Crystal; Theory; Remark; Result
a-Al₀.₅₇La₀.₄₃O₁.₅; ML-r2SCAN; a learned potential made the glass; DC dielectric constant 15.8
AlAs(110) grown on PdF₄(010); ML-r2SCAN+rVV10 with HSE06 band edges; -; valence-band edge of AlAs above that of PdF₄ 1.51 eV